Estimates from a network trained on simulations for real and hypothetical materials (not calculations).

[ML-r²SCAN] Au3Mn on an amorphous HfO2 substrate, with 7 interfacial O atoms per nm² (remark: a learned potential made the glass): unrelaxed work of separation = 3.06 J/m²
[an ML model of a learned potential] a-Al0.47Si0.41La0.12O1.705: density = 3.07 g/cm³
[ML-r2SCAN+rVV10] amorphous Zr42Ta31Hf27 oxide (remark: a learned potential made the glass): density = 7.37 g/cm³
[ML-r2SCAN+rVV10] Tl2SrTe2 in C2/m, (100) surface plane: ionization energy = 4.24 eV
[ML-r2SCAN+rVV10 with HSE06 band edges] K(110) on ZrO2(−111) (baddeleyite structure): electron barrier = 0.38 eV
[ML-r2SCAN+rVV10] C6H7ClSi2O2 in P-1: mean electron mass = 4.6 m_e
[ML-r2SCAN on a learned potential's paths] Fe3Si in P6_3/mmc, Fe vacancy diffusion, path: the easiest: migration barrier = 0.80 eV
[ML-r²SCAN] Tc2Ge in I4/mmm, (001) surface: work function = 4.72 eV
[ML-r²SCAN] largely disordered CuNb on amorphous HfO2 with 7 O/nm² between them (remark: a learned potential made the glass; this method failed a lab check): effective work function = 4.49 eV
[ML-r2SCAN+rVV10] Nb5Te4 (100) covered by CaMg2Sb2 (0001), coincidence cell 3 (remark: this method failed a lab check): work of separation = 0.42 J/m²
[ML-HSE06 with spin–orbit coupling] Ge–Si1−xGex (x = 0.28125) heterointerface, (110) orientation, at the in-plane lattice constant of Sn (remark: this method failed a lab check): hole barrier from the first layer into the second = 0.33 eV
[ML-r²SCAN] Lu5Ge3 in P6_3/mcm: plasma frequency = 1.99 eV
[an ML model of a learned potential] amorphous Y46Sr29Al25 oxide: density = 4.38 g/cm³
[ML-r2SCAN+U+rVV10] Sb2S6O21 in P-1, (01-1) surface: ionization energy = 8.93 eV
[ML-HSE] Na26CrNb7O32 in P1: predicted band gap = 4.03 eV
[ML-r²SCAN] Mg3SnSe4 in Cmmm, (100) surface plane: surface energy = 0.27 J/m2
[ML-r²SCAN] stack with a mixed oxide of boron (50%) and scandium (50%) between amorphous SiO2 and amorphous HfO2 at a coverage of 10.9×10¹⁴ cations/cm² (remark: a learned potential made the glass; this method failed a lab check; the HfO2 is largely crystalline): threshold shift = -0.173 V
[an ML model of a dielectric-dependent hybrid with spin–orbit coupling] BaSnxGe1−xO3 (x = 0.75)–BiAlO3 heterointerface, (001) orientation, at the in-plane lattice constant of Sr0.5Pb0.5Zr0.5Sn0.5O3 (remark: this method failed a lab check): electron barrier from the first layer into the second = 0.98 eV
[ML-r²SCAN] amorphous Fe73P24Ga3 (remark: a learned potential made the glass): density = 7.05 g/cm³
[ML-r2SCAN+rVV10] Bi2Se3 (0001) covered by Mn2Au (001) (remark: this method failed a lab check): work of separation = 1.61 J/m²
[ML-r²SCAN] Pt3Au on an amorphous HfO2 substrate, with 4.5 interfacial O atoms per nm² (remark: a learned potential made the glass; this method failed a lab check): effective work function = 6.10 eV
[ML-GGA-PBEsol] ZrMg2Sn in P4_2/mmc, (001) surface plane: work function = 3.78 eV
[ML-r²SCAN] Ca4LaPrMn4O16 in Cm: bulk modulus = 170 GPa
[ML-DD-RSH-CAM] Mg4Te3S in Pmn21, Fe on Mg's site (remark: further charges may be stable): transition level above valence band (0/-1) = 3.26 eV